formula  space group  theory  estimated band gap Eg [eV]
CuTiSe4  P21/c  ML-r²SCAN  0.00